compound	space group	theory	ion-clamped dielectric constant
YCsTe2	No. 194	ML-r2SCAN and r2SCAN+rVV10	5.82
FeNiAgH6	No. 163	ML-r2SCAN+U and HSE06	6.63